Approximate values: calculated results with some random noise added.

At the approximate HSE level, the E(impurity at interface) − E(impurity in bulk Ge) for selenium replacing germanium or silicon at the interface between the Ge layer and the Si0.25Ge0.75(001) substrate (1.59×10¹⁴ per cm²) (remark: the alloy is an ordered stand-in) is -0.16 eV.
With the approximate r²SCAN functional, the per-defect segregation energy for a (11-21) grain boundary in ruthenium with oxygen occupying interstitial position 2 works out to about -1.16 eV.
Within the approximate r²SCAN approximation, the vacancy formation energy for vacancy-mediated Ni diffusion on the Rh sublattice in rhodium metal (Fm-3m, fcc) takes the value 1.76 eV.
Turning to a LaOBr/PtSTe van der Waals heterostructure, the approximate r2SCAN+rVV10 with HSE06 band edges electron barrier from the bottom layer into the top layer amounts to about 1.14 eV.
The binding energy (H_i^+1 + O_i^+1 → (H_i-O_i)^+2, positive if bound) for an interstitial H atom neighboring interstitial O in ferroelectric orthorhombic hafnia, according to approximate r²SCAN, is about 0.1 eV.
Note that the approximate r²SCAN binding energy (La_Hf^-1 + W_Hf^-3 → (La_Hf-W_Hf)^-4, positive if bound) for La at the Hf position neighboring W at the Hf position in HZO (Pc, an ordered alloy) (remark: some electrons of La_Hf–W_Hf(-4) may be the host's own; some electrons of W_Hf(-3) may be the host's own) is -0.1 eV.
The value we adopt for the approximate r²SCAN lowest calculated energy vs. the NN pair (charge -4, separation 3.84 Å) of C at the O position neighboring Ca at the Hf position in monoclinic hafnia is -0.9 eV.
Based on approximate r2SCAN with HSE06 band edges, the Φ_Bp for largely disordered CaCd on amorphous HfO2 with 7 O/nm² between them (remark: a learned potential made the glass; doubtful) is estimated at about 4.17 eV.
The approximate HSE binding energy (neutral pair from neutral constituents, positive if bound) for C at the B position neighboring a vacant N site in h-boron nitride (remark: C_B–v_N can rearrange into a lower defect) is about 1.90 eV.
